Estimated by a model fitted to DFT

{"compound": "baddeleyite-type HfO2", "system": "Na_Hf-O_i pair", "method": "ML-hybrid DFT (HSE06)", "complex binding energy for Fermi energy at mid-gap (> 0 is attractive) [eV]": 0.04}